Compound & Symmetry & Theory & Reflectance (633 nm) [%] \\
\hline
Ga$_5$Zn$_4$Ni & No. 123 & ML-DFT (r2SCAN) & 78.7 \\
NiCu$_2$Sc$_3$ & No. 162 & ML-DFT (r2SCAN) & 42.8 \\
In3Mg2Ag3 & P63/mmc & ML-DFT (r2SCAN) & 79.1 \\
Mo3P2 & Immm & ML-DFT (r2SCAN) & 54.0 \\
PtCa$_4$Ge$_3$ & No. 25 & ML-DFT (r2SCAN) & 40.3 \\
Nb$_2$PaO$_6$ & No. 71 & ML-r2SCAN+U & 19.1 \\
Bi$_5$Hf$_2$Y$_6$Se$_6$ & No. 12 & ML-r2SCAN+rVV10 & 37.0 \\
Pd$_3$Sn$_4$YLa$_4$ & No. 28 & ML-DFT (r2SCAN) & 49.0 \\
Rh$_2$CaB$_2$C & No. 139 & ML-DFT (r2SCAN) & 50.5 \\
Ru$_2$LaSrSi$_2$ & No. 99 & ML-DFT (r2SCAN) & 44.0 \\
ZnRhRuTi & No. 39 & ML-DFT (r2SCAN) & 54.1 \\
Hf2Zr2Ta3Au9 & P4/mmm & ML-DFT (r2SCAN) & 51.3 \\
Zn$_3$Sc$_4$As & No. 25 & ML-DFT (r2SCAN) & 45.6 \\
Rh$_2$PtNiHf$_4$ & No. 187 & ML-DFT (r2SCAN) & 50.7 \\
HoLa$_2$BaS$_4$ & No. 10 & ML-DFT (r2SCAN) & 40.5 \\
Mg2Ti2Zn5Ge5Pt4 & Pm & ML-DFT (r2SCAN) & 52.5 \\
Sc4Rh4Pt5 & I4/m & ML-DFT (r2SCAN) & 58.1 \\
CaSr$_6$Rh & No. 200 & ML-DFT (r2SCAN) & 63.5 \\
Cu$_2$Ti$_6$O & No. 225 & ML-DFT (r2SCAN) & 55.5 \\
CdEr$_4$S$_2$ & No. 63 & ML-DFT (r2SCAN) & 47.2 \\
Ir$_9$Ni$_2$Ga & No. 123 & ML-DFT (r2SCAN) & 73.8 \\
Ca6Y5Al3Au6 & P-6m2 & ML-DFT (r2SCAN) & 58.8 \\
Fe$_{20}$GeSb$_3$ & No. 8 & ML-DFT (r2SCAN) & 56.1 \\
Be$_3$Au$_4$ & No. 139 & ML-DFT (r2SCAN) & 80.6 \\
Pt$_9$NiCoMg & No. 4 & ML-DFT (r2SCAN) & 70.8 \\
La$_5$PO$_4$ & No. 139 & ML-r2SCAN+rVV10 & 38.2 \\
Re$_3$CoIn$_2$Tb$_4$ & No. 166 & ML-DFT (r2SCAN) & 54.3 \\
CuInV$_6$ & No. 200 & ML-DFT (r2SCAN) & 58.5 \\
AlMg$_4$Sc$_5$ & No. 123 & ML-DFT (r2SCAN) & 57.6 \\
Pd$_9$Mn$_2$In & No. 123 & ML-DFT (r2SCAN) & 57.9 \\
GeSb$_3$Te$_{12}$Pt$_4$ & No. 83 & ML-DFT (r2SCAN) & 56.0 \\
Fe3Cu2 & Cm & ML-DFT (r2SCAN) & 58.4 \\